{"compound": "AlHg2AgS4", "space_group": "I-42m", "system": "magnesium substituting for aluminum", "method": "ML-r2SCAN with HSE06 band edges", "remark": "further charges may be stable", "transition level above valence band (0/-1) [eV]": 0.20}
{"compound": "amorphous Se0.5Sb0.4Ge0.1", "method": "ML-HSE06 hybrid DFT", "remark": "a learned potential made the glass", "predicted gap without tail states [eV]": 1.65}
{"compound": "trigonal Se(10-10)/α-ZnAl2S4(110) heterojunction", "method": "ML-r2SCAN+rVV10 with HSE06 band edges", "valence offset (film less substrate) [eV]": 1.48}
{"compound": "Zr13Mn8Si3Bi6P6", "space_group": "Amm2", "method": "ML-r2SCAN meta-GGA", "energy of formation [eV/atom]": -0.78}